Properties predicted by machine learning:

With ML-r²SCAN, we obtain for Ca2AsO6H3 (P-62m) an ε(0) of 8.6.